Surrogate-model predictions

{"compound": "monoclinic HfO2", "space_group": "P21/c", "system": "N_i defect as a nearest neighbour of Ag on the Hf sublattice", "method": "surrogate HSE06", "binding energy with the Fermi level at the conduction band's bottom [eV]": -1.1}
{"compound": "monoclinic ZrO2", "space_group": "P21/c", "system": "extra, interstitial Li atom paired with a Ni_i interstitial", "method": "ML-predicted HSE06", "energy released by the reaction Li_i(+1) + Ni_i(+1) → Li_i–Ni_i(+2) [eV]": -0.08}
{"compound": "wurtzite AlN", "system": "Mn on Al's site next to interstitial N", "method": "estimated HSE06", "complex binding energy for total charge +2 [eV]": 0.35}
{"compound": "HfZrO4", "space_group": "Pc", "system": "first-neighbour pair formed by P occupying one Zr site and the V_Hf defect, an ordered alloy", "method": "ML-HSE06", "binding energy (positive if they attract) (P_Zr(-1) + v_Hf(-4) → P_Zr–v_Hf(-5)) [eV]": 0.23}